Surrogate-model predictions

Crystal, Method, Ideal work of separation [J/m2]
Fe3Al2Si4(021)/Co2MnSi(111), ML-predicted r2SCAN+rVV10, 4.4